Learned estimates of DFT results for possibly hypothetical materials (not calculations)

At the ML-B3LYP level, Zn3BeSe4 (space group I-42m) shows an estimated band gap of 3.4 eV.